a-Hf₀.₅₆B₀.₄₄O₁.₇₈ by ML-r2SCAN with HSE06's shift (remark: a learned potential made the glass; this method failed a lab check) -> estimated E_Tauc 5.84 eV